Estimated by a model fitted to DFT

P6/mmm FeSn(20-21) on I-42d ZnCN2(110); ML-r2SCAN+rVV10 (remark: this method failed a lab check: work of separation); work of separation (WoS) 0.5 J/m2
Rb₂O(111) (Fm3̄m) on a K₂Se(111) (Fm3̄m) substrate; ML-r2SCAN+rVV10; work of separation (WoS) 0.27 J/m2
CuAu(101) on SiC(110) (zinc blende structure); ML-r2SCAN+rVV10 (remark: this method failed its lab check); interfacial cleavage energy 2.51 J/m2
VB(010) (Cmcm) on a NdSe(100) (Fm3̄m) substrate; ML-r2SCAN+rVV10; work of separation (WoS) 2.76 J/m2
Ti(0001) (P6₃/mmc) on a RbCaF₃(100) (Pm3̄m) substrate; ML-r2SCAN+rVV10 (remark: this method failed a lab check: work of separation); work of separation (WoS) 0.95 J/m2
Mo₂B(211) (I4/mcm) on a V₃B₄(001) (Immm) substrate; ML-r2SCAN+rVV10; work of separation (WoS) 5.16 J/m2
TiTc(100) (Pm3̄m) on a Hf₅Te₄(110) (I4/m) substrate; ML-r2SCAN+rVV10; work of separation (WoS) 2.68 J/m2
Ir₂P(111) (Fm3̄m) on a Si(111) (Fd3̄m) substrate; ML-r2SCAN+rVV10 (remark: this method failed a lab check: work of separation); work of separation (WoS) 3.51 J/m2
YSi(001) (Cmcm) on a CrB₄(100) (Pnnm) substrate; ML-r2SCAN+rVV10; work of separation (WoS) 3.94 J/m2
TbZn(111) (Pm3̄m) on a Ta₅Ge₃(110) (I4/mcm) substrate; ML-r2SCAN+rVV10; work of separation (WoS) 3.38 J/m2
RbTbS₂(101̄1) (R3̄m) on a SnO₂(100) (P4₂/mnm) substrate; ML-r2SCAN+rVV10; work of separation (WoS) 0.53 J/m2
RuB₂(110) (Pmmn) on a CuScO₂(112̄2) (P6₃/mmc) substrate; ML-r2SCAN+rVV10 (remark: this method failed a lab check: work of separation); work of separation (WoS) 2.34 J/m2
NbN(101̄1) (P6̄m2) on a Ba₂ZrO₄(001) (I4/mmm) substrate; ML-r2SCAN+rVV10 (remark: this method failed a lab check: work of separation); work of separation (WoS) 1.1 J/m2
β-silicon nitride-structured Si₃N₄(101̄0) covered by Sn(100); ML-r2SCAN+rVV10 (remark: this method failed its lab check); interfacial cleavage energy 1.04 J/m2
MoSi₂(110) (I4/mmm) on a Hf₂Te(001) (C2/m) substrate; ML-r2SCAN+rVV10; work of separation (WoS) 1.79 J/m2
Ti₃O(101̄0) (P3̄1c) on a Ta₂AlC(0001) (P6₃/mmc) substrate; ML-r2SCAN+rVV10; work of separation (WoS) 4.27 J/m2
LaTe(100) (Fm3̄m) on a Ca₄Bi₂O(001) (I4/mmm) substrate; ML-r2SCAN+rVV10 (remark: this method failed a lab check: work of separation); work of separation (WoS) 1.07 J/m2
Nb₅Se₄(110) (I4/m) on a LaCuO₂(011̄2) (R3̄m) substrate; ML-r2SCAN+rVV10 (remark: this method failed a lab check: work of separation); work of separation (WoS) 0.81 J/m2
NdS(100) (Fm3̄m) on a RbN₃(001) (I4/mcm) substrate; ML-r2SCAN+rVV10 (remark: this method failed a lab check: work of separation); work of separation (WoS) 0.68 J/m2
Fm-3m Au(100) on P63/mmc Ti(10-11); ML-r2SCAN+rVV10; work of separation (WoS) 4.26 J/m2
YGa₂(0001) (P6/mmm) on a TaMoN(001) (P4/nmm) substrate; ML-r2SCAN+rVV10; work of separation (WoS) 1.96 J/m2
SrCl₂(111) (Fm3̄m) on an In₂Ge₂O₇(010) (C2/m) substrate; ML-r2SCAN+rVV10; work of separation (WoS) 0.9 J/m2
Pm-3m SrTl(100) on Fd-3m HfW2(100); ML-r2SCAN+rVV10; work of separation (WoS) 2.85 J/m2
P42/mnm SnO2(100) on Fddd Ag2SO4(011); ML-r2SCAN+rVV10; work of separation (WoS) 0.83 J/m2
AgInSe₂(101) (I4̄2d) on a GaGeTe(0001) (R3̄m) substrate; ML-r2SCAN+rVV10; work of separation (WoS) 0.22 J/m2
Sn(100) (I4₁/amd) on a Ni(100) (Fm3̄m) substrate; ML-r2SCAN+rVV10; work of separation (WoS) 3.18 J/m2
Ti₃B₄(001) (Immm) on a Nb₃Sn(110) (Pm3̄n) substrate; ML-r2SCAN+rVV10; work of separation (WoS) 4.03 J/m2
I4/mcm Zr2Si(211) on P41212 SiO2(100); ML-r2SCAN+rVV10 (remark: this method failed a lab check: work of separation); work of separation (WoS) 2.67 J/m2
SrO₂(001) (I4/mmm) on a SrBi₂Ta₂O₉(100) (Cmc2₁) substrate; ML-r2SCAN+rVV10; work of separation (WoS) 0.61 J/m2
Sb(0001) (R3̄m) on an YOF(011̄2) (R3̄m) substrate; ML-r2SCAN+rVV10 (remark: this method failed a lab check: work of separation); work of separation (WoS) 0.3 J/m2
P4/mmm FePd(001) on Fd-3m LaNi2(111); ML-r2SCAN+rVV10; work of separation (WoS) 3.02 J/m2
NaMgAs(001) (P4/nmm) on a SiS₂(010) (Ibam) substrate; ML-r2SCAN+rVV10; work of separation (WoS) 0.22 J/m2